Formula  Symmetry  System  Functional  Remark  Valence band maximum below the vacuum level [eV]
Na2Se5(1 1 0)  C2/m  -  ML-r2SCAN  -  4.56
MgAg2SiSe4(0 0 1)  I-42m  -  ML-r²SCAN+rVV10  -  5.20
AgFr3S2(11-20)  R-3c  -  ML-r²SCAN+rVV10  -  2.74
Cu2HgO4  P42/mmc  (111) surface  ML-r²SCAN+rVV10  -  6.43
As2Se2O  Pnma  (100) surface  ML-r²SCAN+rVV10  -  5.42
BiSrO2I(0 1 1)  Cmcm  -  ML-r²SCAN+rVV10  -  5.45
Be3Rh2I12  P622  (10-11) surface  ML-r2SCAN  -  6.00
Y2CBr2  P-3m1  (0001) surface  ML-r2SCAN  -  5.89
KNbS6  Cc  (110) surface  ML-r²SCAN+rVV10  -  4.77
Sr3CdGaAs5  P2  (111) surface  ML-r²SCAN+rVV10  -  3.78
CoFe2VB3O10(1 1 -1)  C2  -  ML-r²SCAN+U  -  5.73
BeNd2BaO5(1 1 -1)  P2_1/c  -  ML-r2SCAN  4f levels left out  4.64